Estimated by a model fitted to DFT

When the neodymium monotelluride (100) [Fm-3m]/Nb3Al2C(100) [P4132] interface is calculated with ML-predicted r²SCAN+rVV10, the interface separation energy is 1.82 J/m^2.